Crystal; Space group; System; Functional; Remark; Result
amorphous (PbO)0.408(Al2O3)0.158(B2O3)0.158(SiO2)0.276; -; -; ML-r²SCAN with HSE06's shift; "a learned potential made the glass; this method failed a lab check"; predicted Tauc-plot optical bandgap 4.21 eV
Nb3Pb on amorphous SiO2; -; -; ML-DFT-r2SCAN; "a learned potential made the glass; this method failed a lab check"; EWF 4.22 eV
LaPr2Si2ClO8; P21212; Cl_i diffusion, ion charge: -1, path: the easiest; ML-r²SCAN on a learned potential's paths; -; migration barrier E_m 0.22 eV
amorphous (HfO2)0.397(Al2O3)0.172(Y2O3)0.152(ZrO2)0.278; -; -; ML-r²SCAN+rVV10; a learned potential made the glass; tensile modulus 138 GPa
PdAg; P4/mmm; (1 1 0) surface plane; ML-RPBE; -; RPBE-calculated oxygen adsorption energy ΔE_O* 1.89 eV
InP (100) (F-43m) on top of GeSe (001) (Pnma); -; -; ML-r²SCAN+rVV10 with HSE06 band edges; -; hole barrier from InP into GeSe -0.36 eV
Be2Cd2TeSe3; P-1; -; ML-r²SCAN+rVV10; -; formation energy -0.70 eV per atom
AgMgGa4Se8; R3m; -; ML-r²SCAN+rVV10; -; bare plasma frequency ω_pl 1.83 eV
Ag3CeF6; Fm-3m; -; ML-DFT-HSE06; -; predicted band gap E_g 1.23 eV
CsLiCdSe2; I-4m2; -; ML-r²SCAN and r²SCAN+rVV10; -; electronic contribution to the dielectric constant 4.76
K2ZnGeO4; Pca21; vacancy-mediated zinc self-diffusion, ion charge: 2, path: the easiest; ML-HSE06 on a learned potential's paths; -; migration barrier E_m 1.42 eV
ZrZnIr; Imma; -; ML-DFT-r2SCAN; -; bare plasma frequency ω_pl 4.39 eV
Ba2CaAl2Sb2As2; P3; (01-11) surface plane, from the bulk band edges; ML-DFT-HSE06; -; IP 3.83 eV
YTa7O19; P-6c2; -; ML-DFT-r2SCAN; -; ε(0) 38.1
2L-AuSe; -; -; ML-r²SCAN+rVV10; this method failed a lab check; interfacial work of separation 0.400 J/m²
V2CaO4F2; Pnma; -; ML-DFT-r2SCAN; -; electron effective mass 5.1 m_e